Machine-learning estimates, not calculations

Sc(0001) on BeO(11−20) (wurtzite structure)
functional: surrogate r2SCAN+rVV10
remark: this method failed a lab check: a work of adhesion's change between two substrates
separation work: 1.27 J m⁻²

cubic YMg(100) deposited on tetragonal Cr$_{5}$B$_{3}$(001)
functional: surrogate r2SCAN+rVV10
ideal work of separation (W$_{sep}$): 3.93 J m⁻²

Re(0001) on Hf-ended SrHfO3(101) (orthorhombic perovskite structure)
functional: surrogate r2SCAN+rVV10
remark: this method failed a lab check: a work of adhesion's change between two substrates
separation work: 1.52 J m⁻²

hexagonal NiSb(10-10) deposited on hexagonal BN(0001)
functional: surrogate r2SCAN+rVV10
remark: this method failed a lab check: work of separation
ideal work of separation (W$_{sep}$): 0.32 J m⁻²

trigonal NiTe$_{2}$(0001) deposited on tetragonal Fe$_{2}$B(101)
functional: surrogate r2SCAN+rVV10
ideal work of separation (W$_{sep}$): 1.87 J m⁻²

orthorhombic CoAsS(100) deposited on tetragonal WO$_{3}$(001)
functional: surrogate r2SCAN+rVV10
ideal work of separation (W$_{sep}$): 0.84 J m⁻²

Fd-3m YIr2(110) on P63/mmc Ti(10-11)
functional: surrogate r2SCAN+rVV10
ideal work of separation (W$_{sep}$): 5.38 J m⁻²

Fm-3m NiSi2(110) on F-43m GaP(100)
functional: surrogate r2SCAN+rVV10
remark: this method failed a lab check: work of separation
ideal work of separation (W$_{sep}$): 1.5 J m⁻²

rhombohedral Y$_{6}$WO$_{12}$(10-11) deposited on MoSi2-type OsAl$_{2}$(001)
functional: surrogate r2SCAN+rVV10
ideal work of separation (W$_{sep}$): 1.95 J m⁻²

tetragonal NbP(001) deposited on CsCl-type SmRh(111)
functional: surrogate r2SCAN+rVV10
ideal work of separation (W$_{sep}$): 3.6 J m⁻²

Ni$_{2}$Si(100) covered by Ni(001)
functional: surrogate r2SCAN+rVV10
remark: this method has passed no lab check, and failed one on pairs that react
separation work: 4.35 J m⁻²

hexagonal VP(10-10) deposited on tetragonal BaTiO$_{3}$(100)
functional: surrogate r2SCAN+rVV10
remark: this method failed a lab check: work of separation
ideal work of separation (W$_{sep}$): 1.17 J m⁻²